Surrogate-model predictions

{"formula": "Pm-3m MgAu(100) on P63/mmc PtSn(10-10)", "xc": "ML-predicted r2SCAN+rVV10", "work of separation [J/m²]": 1.86}